| Crystal | Symmetry | Functional | Static dielectric constant |
|---|---|---|---|
| Cd2TlCoBr6 | P-1, triclinic | ML-r2SCAN+rVV10 and PBEsol+U | 11 |